Estimated by a model fitted to DFT

## SiC, 0 state of the interstitial Co atom, 3C
ML-r2SCAN results
long-range migration barrier: 1.77 eV

## TiO₂ in No. 141, vanadium interstitial migration, anatase, 2+ charge state
surrogate r²SCAN results
migration barrier: 1.34 eV